At the ML-r2SCAN+rVV10 level, monoclinic Al1 Co2 N5 Si2 (C2) shows an effective hole mass of 3.1 m_e.
At the ML-r2SCAN with HSE06 band edges level, interstitial Li in orthorhombic WO3 (Pbcn) (in the growth environment that most promotes this defect) (remark: further charges may be stable) shows an E_form (EF at midgap) of -1.3 eV.
According to ML-r²SCAN, monoclinic Co2 Hf2 Ni18 Rh1 Y5 (C2) has a compression modulus of 156 GPa.
According to ML-r2SCAN+rVV10, tetragonal Cr1 Hf2 Se8 Ti1 (P4/nmm) has a formation enthalpy of -1.2 eV atom⁻¹.
According to ML-HSE06 on a learned potential's paths, interstitial Y (Y_i) diffusion in orthorhombic Ga1 O7 Sb1 Y2 (Imma) (ion charge: 1, path: the easiest) has a migration energy of 1.8 eV.
At the ML-r²SCAN level, monoclinic Na3 Pu2 S6 Zr1 (C2/m) shows a compression modulus of 50 GPa.
At the ML-r2SCAN+rVV10 level, orthorhombic Cd1 Ga2 Se4 (110) (P212121) shows a surface energy per unit area of 0.6 J m-2.
According to ML-HSE06+SOC, the Ga0.4375In0.5625As/InP heterojunction on GaAs(001) (remark: this method failed a lab check) has a conduction band offset ΔEc (positive if lower in In0.5625Ga0.4375As) of 0.3 eV.
According to ML-r²SCAN, monoclinic As2 O8 W1 (010) (Cm) (from the bulk band edges) has an ionization energy of 9.1 eV.
According to ML-r²SCAN, Fr3Mg3CoF12 (Cc) has an effective hole mass of 33 m_e.
According to ML-r2SCAN with HSE06 band edges, an In vacancy in cubic In31 Nb1 P32 (P-43m) (in the growth environment that most promotes this defect) (remark: further charges may be stable) has an E_form (EF at midgap) of 2.7 eV.
At the ML-r2SCAN+rVV10 level, amorphous B82Nb18 oxide (remark: a learned potential made the glass) shows a mass density (ρ) of 2.5 g/cm3.
At the ML-r2SCAN with hybrid band edges level, the GaN/a-Zn0.6Y0.4O1.2 interface (remark: a learned potential made the glass; this method failed a lab check) shows a conduction band offset ΔEc (positive if lower in GaN) of 0.1 eV.
According to ML-r²SCAN, orthorhombic Hf6 O14 Ru4 Zn3 (Pbcm) has a compression modulus of 198 GPa.
At the ML-HSE level, rhombohedral Mn13 O14 (R-3) shows a predicted band gap of 1.8 eV.
At the ML-r²SCAN level, the (110) surface of LaSiSb (Cmcm) shows an E_vac − EF of 3.8 eV.
At the ML-r2SCAN+rVV10 with HSE06 band edges level, a Tb substitutional on Ba in monoclinic Ba2 P3 Pa1 (C2/m) (in the growth environment that most promotes this defect) (remark: further charges may be stable) shows an E_form (EF at midgap) of 0.1 eV.
According to ML-r²SCAN, the (130) surface of ScHf4NbSi4 (P4/m) has an energy of adsorption of CO (r²SCAN meta-GGA) of -3.3 eV.
According to ML-RPBE, cubic As1 Te2 (210) (Pa-3) has a DFT-RPBE CH3 adsorption energy of 1.0 eV.
At the ML-r2SCAN+rVV10 on a learned potential's paths level, interstitial S (S_i) diffusion in hexagonal Cs1 Lu1 S2 (P63/mmc) (path: the easiest) shows a migration energy of 0.4 eV.
According to ML-r²SCAN, amorphous Ni69Ti24Sc7 oxide (remark: a learned potential made the glass) has a dielectric constant κ (static) of 17.
At the ML-r²SCAN level, monoclinic O9 Sr10 Ti1 (Cm) shows a compression modulus of 68 GPa.
At the ML-HSE level, a neutral O vacancy in triclinic B2 Gd1 Na1 O5 (P-1) (O-rich growth conditions) shows a formation energy of 6.0 eV.
According to ML-r2SCAN+rVV10, monoclinic Ba1 H1 I1 Se1 (51-1) (C2/m) has a surface energy per unit area of 0.3 J m-2.